* N-doped hcp-Co at 400 K: ML-r²SCAN ΔG_seg at grain boundaries -0.58 eV
* Al in Pd at 550 K: ML-r²SCAN ΔG_seg at grain boundaries -0.17 eV
* silver containing dissolved antimony at 850 kelvin: ML-r²SCAN ΔG_seg at grain boundaries -0.15 eV
* tungsten containing dissolved iron at 450 kelvin: ML-r²SCAN ΔG_seg at grain boundaries -0.95 eV
* aluminum containing dissolved boron at 750 kelvin: ML-r²SCAN ΔG_seg at grain boundaries -0.77 eV
* copper containing dissolved germanium at 550 kelvin: ML-r²SCAN ΔG_seg at grain boundaries -0.39 eV
* C in Pd at 850 K: ML-r²SCAN ΔG_seg at grain boundaries -0.21 eV
* Pd in Co at 750 K: ML-r²SCAN ΔG_seg at grain boundaries -0.31 eV
* aluminum containing dissolved zirconium at 500 kelvin: ML-r²SCAN ΔG_seg at grain boundaries -0.45 eV
* silver containing dissolved thallium at 500 kelvin: ML-r²SCAN ΔG_seg at grain boundaries -0.26 eV
* tantalum containing dissolved osmium at 900 kelvin: ML-r²SCAN ΔG_seg at grain boundaries -0.36 eV
* iridium containing dissolved sodium at 600 kelvin: ML-r²SCAN ΔG_seg at grain boundaries -0.93 eV